These calculated values have been blurred a little, so none is exact

Task: estimate the approximate HSE06 result for substitutional C on the O site paired with a single Si atom replacing Hf at nearest-neighbour distance in monoclinic HfO2 (P21/c).
Answer: +3/+2 ionization level above the VBM 2.86 eV

Q: What does approximate HSE06 give for F on O's site next to Zr on Al's site in α-Al2O3?
A: The ε(+1/0) referenced to the valence band edge is 6.27 eV.